Calculated results with some random noise added

{"formula": "β-SiC", "case": "O incorporated on the C sublattice next to O incorporated on the C sublattice", "xc": "approximate HSE06", "association energy (E_F at midgap, positive means attraction) [eV]": -0.73}
{"formula": "α-Al₂O₃", "sg": "R-3c, no. 167", "case": "Cl incorporated on the O sublattice next to C incorporated on the Al sublattice", "xc": "approximate HSE06", "remark": "C_Al–Cl_O(-2) can rearrange into a lower defect; C_Al–Cl_O(-2) has rearranged away from the named sites; C_Al–Cl_O(-3) has rearranged away from the named sites; C_Al–Cl_O can rearrange into a lower defect", "triple acceptor level (-2/-3) above E_v [eV]": 5.89}
{"formula": "m-HfO₂", "case": "Mg incorporated on the Hf sublattice next to C incorporated on the O sublattice", "xc": "approximate HSE06", "remark": "the host may rearrange around C_O–Mg_Hf(+4); C_O–Mg_Hf(+4) may not be converged", "transition level (+4/+2) above E_v [eV]": 2.38}
{"formula": "α-quartz SiO₂", "sg": "P3₂21, no. 154", "case": "F at an interstitial site next to N incorporated on the O sublattice", "xc": "approximate HSE06", "remark": "N_O–F_i can rearrange into a lower defect; F_i can rearrange into a lower defect", "association energy (N_O⁻¹ + Fᵢ⁻¹ -> (N_O–Fᵢ)⁻², positive means attraction) [eV]": -1.12}